RbZnH2Te2O6Cl [#13], temperature: 300 K
functional: ML-DFT-r2SCAN
percentage share of four-phonon interactions in the scattering of heat-conducting phonons: 16.4

Sm3WO6(AlO3) [P63], at 300 K
functional: ML-DFT-r2SCAN
percentage share of four-phonon interactions in the scattering of heat-conducting phonons: 5.16

Zr2MgO5 [#63], temperature: 300 K
functional: ML-DFT-r2SCAN
percentage share of four-phonon interactions in the scattering of heat-conducting phonons: 7.7

GaKSe [Pbcm], at 300 K
functional: ML-r2SCAN+rVV10
percentage share of four-phonon interactions in the scattering of heat-conducting phonons: 13.2

Tl11Sb3Os2O15 [#4], temperature: 300 K
functional: ML-DFT-r2SCAN
percentage share of four-phonon interactions in the scattering of heat-conducting phonons: 17.2

LiNbWO6 [P1], at 300 K
functional: ML-DFT-r2SCAN
percentage share of four-phonon interactions in the scattering of heat-conducting phonons: 7.9

bismuth telluride [#148], temperature: 300 K
functional: ML-DFT-r2SCAN
percentage share of four-phonon interactions in the scattering of heat-conducting phonons: 7.4

YZnO2F [R3m], at 300 K
functional: ML-DFT-r2SCAN
percentage share of four-phonon interactions in the scattering of heat-conducting phonons: 10.2

In2ScPO6 [R3], at 300 K
functional: ML-r2SCAN+U
percentage share of four-phonon interactions in the scattering of heat-conducting phonons: 15.1

calcium scandate [#63], temperature: 300 K
functional: ML-r2SCAN+U
percentage share of four-phonon interactions in the scattering of heat-conducting phonons: 8.4

Fr6Si2O7 [#14], temperature: 300 K
functional: ML-DFT-r2SCAN
percentage share of four-phonon interactions in the scattering of heat-conducting phonons: 22.8

Sr4Se3S [R-3m], at 300 K
functional: ML-r2SCAN+rVV10
percentage share of four-phonon interactions in the scattering of heat-conducting phonons: 11.7

AgHg2AlTe4 [I-42m], at 300 K
functional: ML-r2SCAN+rVV10
percentage share of four-phonon interactions in the scattering of heat-conducting phonons: 42.0

HfMgSr2S5 [#36], temperature: 300 K
functional: ML-r2SCAN+rVV10
percentage share of four-phonon interactions in the scattering of heat-conducting phonons: 11.8

SrSiN2 [Pbca], at 300 K
functional: ML-DFT-r2SCAN
percentage share of four-phonon interactions in the scattering of heat-conducting phonons: 8.4

K6Si2O7 [#14], temperature: 300 K
functional: ML-DFT-r2SCAN
percentage share of four-phonon interactions in the scattering of heat-conducting phonons: 21.4

AgZn3GaSe5 [P1], at 300 K
functional: ML-r2SCAN+rVV10
percentage share of four-phonon interactions in the scattering of heat-conducting phonons: 18.4

Mn5Cu3Sb2Te12O37 [P-1], at 300 K
functional: ML-r2SCAN+U
percentage share of four-phonon interactions in the scattering of heat-conducting phonons: 10.1

AgYCaTe2S [#63], temperature: 300 K
functional: ML-r2SCAN+rVV10
percentage share of four-phonon interactions in the scattering of heat-conducting phonons: 11.7

PbFe2Sb2O10H2 [#12], temperature: 300 K
functional: ML-r2SCAN+U
percentage share of four-phonon interactions in the scattering of heat-conducting phonons: 12.1

Mo2GdTlO8 [#164], temperature: 300 K
functional: ML-DFT-r2SCAN
percentage share of four-phonon interactions in the scattering of heat-conducting phonons: 37.0

CsFrSiB4O9 [#5], temperature: 300 K
functional: ML-DFT-r2SCAN
percentage share of four-phonon interactions in the scattering of heat-conducting phonons: 20.2

KAuIn2S4 [Fmm2], at 300 K
functional: ML-DFT-r2SCAN
percentage share of four-phonon interactions in the scattering of heat-conducting phonons: 19.0

CrAl3CaN12 [#2], temperature: 300 K
functional: ML-DFT-r2SCAN
percentage share of four-phonon interactions in the scattering of heat-conducting phonons: 16.6